Approximate values from a learned model for known or invented materials:

| Crystal | Space group | Method | Remark | Minimum lattice thermal conductivity [W/(m K)] |
|---|---|---|---|---|
| Ti₂Ni₃Ir₃ | Pmmm, no. 47 | ML-r2SCAN | probably metallic, and in good metals electrons carry most of the heat | 1.21 |